Estimates, from a fitted model

For each compound: ML-estimated formation enthalpy [eV/atom]; ML-estimated shear modulus [GPa]; ML-estimated total thermal conductivity [W/(m K)]; ML-estimated bulk modulus [GPa]; ML-estimated characteristic Debye temperature [K]
SnZr₂ is -0.66 64 15.3 109 331
MoPt₈ [I4/mmm, no. 139] is -0.11 81 25.5 271 260
BiO₆Rh₃ is -1.02 68 4.99 192 381
Al₆Fe₅ is -0.28 81 7.6 147 553
CoKS₂O₈ is -1.68 26.3 3.06 37.3 386
Ca2.1Y0.12Cl0.9 is -1.25 13.0 3.67 26.8 267
AlCl₅ is -1.28 4.09 1.23 7.3 163
ErLiCl₂O₅ is -1.33 18.3 1.83 40.4 283